Rough figures, taken from calculations and perturbed at random.

In the approximate r2SCAN+rVV10 description of a film of HoAs(100) on LaCd(100), the work of separation is 1.36 J/m².
In approximate r2SCAN+rVV10, the work of separation associated with Pm-3m ScAl3(100) on Pm-3m LaZn(110) is 2.45 J/m².
The predicted work of separation for Ru(0001) on ZrSiO4(101) (zircon structure) (remark: this method failed a lab check: a work of adhesion's change between two substrates), using approximate r2SCAN+rVV10, is about 1.50 J/m².
Approximate r2SCAN+rVV10 | R-3m AgInO2(11-20) on P-3m1 HfS2(0001) | work of separation | about 0.7 J/m²
